# Neural-network predictions for known or invented materials

According to ML-DFT-HSE06, H_O in SrTe₃O₈ [P4₂/m] (remark: further charges may be stable) has an acceptor ionization energy (-1/0) of 2.5 eV.
According to ML-r²SCAN with HSE06 band edges, vanadium at the Mg position in B1 MgO (remark: further charges may be stable) has an acceptor ionization energy (-1/0) of 6.2 eV.